Estimates, from a fitted model

ML-estimated Debye temperature θ_D [K]
O7Pr2Pt2: 410
NdPdS: 250
CeFeSn [P4/nmm]: 240
CoNNa6O5P: 410
LuNi0.5304Co0.1496Si3.13: 460
SrCrFeAs2: 250
EuGdSi3: 310
RhCu3Li0.26Te3.74: 200
Cu2Mn4O: 360
Co0.9Ni0.1F2: 430
As12LaS4: 230
CsRu2Sb2: 180
Cu4LuPt: 270
ZrS1.42Se0.58: 250
ErPt0.1Pd0.9Si3 [I4mm]: 370
Ag2Ba3: 120